Estimated by a model fitted to DFT

## R-3m BaGeF6(01-12) on P-4m2 AlGaAs2(100) [zincblende (110)]
ML-predicted r2SCAN+rVV10 results
work of separation: 0.6 J/m²

## Imm2 Cu2SnTe3(010) on I4/m Hf5Te4(100)
ML-predicted r2SCAN+rVV10 results
work of separation: 0.6 J/m²

## Fm-3m Cu(110) on Pm-3n Nb3Ge(111)
ML-predicted r2SCAN+rVV10 results
work of separation: 3.9 J/m²

## hexagonal magnesium(10-10)/orthorhombic AlGaN<sub>2</sub>(100) [wurtzite (11-20)] junction
ML-predicted r2SCAN+rVV10 results
remark: this method failed a lab check: work of separation
work of separation: 1.8 J/m²

## cubic scandium trialuminide (111)/rhombohedral PdCoO<sub>2</sub>(0001) junction
ML-predicted r2SCAN+rVV10 results
work of separation: 5.7 J/m²

## cubic potassium bromide (100)/tetragonal NiSi<sub>3</sub>P<sub>4</sub>(100) junction
ML-predicted r2SCAN+rVV10 results
work of separation: 0.2 J/m²

## hexagonal magnesium(10-11)/cubic rubidium telluride (111) junction
ML-predicted r2SCAN+rVV10 results
remark: this method failed a lab check: work of separation
work of separation: 0.3 J/m²

## hexagonal thallium(0001)/hexagonal pentatitanium trisilicide (10-11) junction
ML-predicted r2SCAN+rVV10 results
work of separation: 1.8 J/m²

## cubic ScPd<sub>3</sub>(100)/tetragonal zinc indium selenide (001) junction
ML-predicted r2SCAN+rVV10 results
remark: this method failed a lab check: work of separation
work of separation: 2.1 J/m²

## orthorhombic Y<sub>4</sub>C<sub>5</sub>(100)/orthorhombic Cu<sub>2</sub>MgSiS<sub>4</sub>(010) junction
ML-predicted r2SCAN+rVV10 results
remark: this method failed a lab check: work of separation
work of separation: 1 J/m²

## C2/m TaSb2(20-1) on F-43m CdSe(110)
ML-predicted r2SCAN+rVV10 results
remark: this method failed a lab check: work of separation
work of separation: 0.4 J/m²

## Fm-3m Rh2P(100) on Fd-3m ZrW2(111)
ML-predicted r2SCAN+rVV10 results
work of separation: 6.1 J/m²

## cubic yttrium phosphide (100)/cubic NdHg(100) junction
ML-predicted r2SCAN+rVV10 results
work of separation: 1.5 J/m²

## P-6m2 MoC(10-10) on Fm-3m AgBr(100)
ML-predicted r2SCAN+rVV10 results
remark: this method failed a lab check: work of separation
work of separation: 1.2 J/m²

## cubic holmium monotelluride (100)/hexagonal titanium(10-10) junction
ML-predicted r2SCAN+rVV10 results
work of separation: 2.2 J/m²

## hexagonal niobium gallium carbide (0001)/cubic YbPd(111) junction
ML-predicted r2SCAN+rVV10 results
work of separation: 3.5 J/m²

## hexagonal LaGa<sub>2</sub>(10-11)/hexagonal BaAgP(10-12) junction
ML-predicted r2SCAN+rVV10 results
remark: this method failed a lab check: work of separation
work of separation: 1.8 J/m²

## Fm-3m DyH2(111) on P213 FeSi(100)
ML-predicted r2SCAN+rVV10 results
remark: this method failed a lab check: work of separation
work of separation: 2.7 J/m²

## cubic ThGe(100)/cubic LaMg<sub>2</sub>(100) junction
ML-predicted r2SCAN+rVV10 results
work of separation: 1.7 J/m²

## nickel(001) on TaN-terminated ditantalum nitride (−12−11)
ML-predicted r2SCAN+rVV10 results
remark: this method has passed no lab check, and failed one on pairs that react
work of separation: 4.8 J/m²

## cubic gallium phosphide (100)/tetragonal thorium oxysulfide (001) junction
ML-predicted r2SCAN+rVV10 results
work of separation: 1 J/m²

## tetragonal Nb<sub>4</sub>N<sub>5</sub>(001)/cubic rubidium chloride (100) junction
ML-predicted r2SCAN+rVV10 results
remark: this method failed a lab check: work of separation
work of separation: 0.6 J/m²

## cubic ScPt<sub>3</sub>(100)/orthorhombic Pd<sub>3</sub>Te<sub>2</sub>(010) junction
ML-predicted r2SCAN+rVV10 results
work of separation: 2.9 J/m²

## tetragonal NiSi<sub>3</sub>P<sub>4</sub>(102)/tetragonal hafnium oxide (100) junction
ML-predicted r2SCAN+rVV10 results
work of separation: 1.7 J/m²